Estimated by a model fitted to DFT

TiTc (100) (Pm-3m) on ScNiSb (100) (F-43m); estimated r²SCAN+rVV10 (remark: this method failed a lab check: work of separation); work of separation: 3 J m⁻²
FePt (101) (P4/mmm) on VS4 (11-1) (C2/c); estimated r²SCAN+rVV10 (remark: this method failed a lab check: work of separation); work of separation: 1.57 J m⁻²
Mo (100) (Im-3m) on SrGa4 (103) (I4/mmm); estimated r²SCAN+rVV10; work of separation: 3.16 J m⁻²
Cu (001) bonded to NaF (110); estimated r²SCAN+rVV10 (remark: this method failed a lab check: a work of adhesion's change between two substrates); work of separation: 0.57 J m⁻²
TiAl (101) (P4/mmm) on Ti2O3 (0001) (R-3c); estimated r²SCAN+rVV10; work of separation: 2.34 J m⁻²
P63/mmc ZrNi3(10-10) on Cmcm AgCuS(100); estimated r²SCAN+rVV10 (remark: this method failed a lab check: work of separation); work of separation: 2.47 J m⁻²
P6/mmm MgB2(0001) on Pm-3m ScRh3(111); estimated r²SCAN+rVV10; work of separation: 5.04 J m⁻²
LiTl (111) (Pm-3m) on YbPd (111) (Pm-3m); estimated r²SCAN+rVV10; work of separation: 2.45 J m⁻²